# A fitted model's guesses for possibly hypothetical materials (not first-principles results)

We ran ML-HSE06 with spin–orbit coupling on the junction between In0.1875Al0.5625Ga0.25Sb and GaSb0.9375As0.0625, (001) orientation, at the in-plane lattice constant of InP (remark: this method failed a lab check) and found that its E_v(In0.1875Al0.5625Ga0.25Sb) - E_v(GaAs0.0625Sb0.9375) is -0.1 eV.